Calculated results with some random noise added

Calculations on the N–H complex (N_{O}–H_{i}) in hexagonal La2O3 (P-3m1) with approximate HSE (remark: the host may rearrange around N_O–H_i(+6); N_O–H_i(+6) may not be converged; N_O–H_i(+5) may not be converged) yield a trap level E_t − E_v (6+/5+) of 1.01 eV.
With approximate HSE, we obtain for Al on Sn's site next to Sb on Sn's site in rutile SnO2 (P42/mnm) an E_b (n-type limit, E_F = E_c, > 0 is attractive) of 0.57 eV.
Calculations on interstitial O (O_{i}) diffusion in 3C-SiC (charge state 0) with approximate r²SCAN (remark: r2SCAN's barrier changed by +0.33 eV from the smaller supercell to the larger, so it may not be converged in the cell's size) yield a migration barrier in all three dimensions of 3.36 eV.
Calculations on Mn migration by the interstitial mechanism in GeO2 (P3121) (α-quartz, charge +2, unpaired electrons: 5) with approximate r²SCAN yield a migration energy (E_m) parallel to [0 0 1] of 0.08 eV.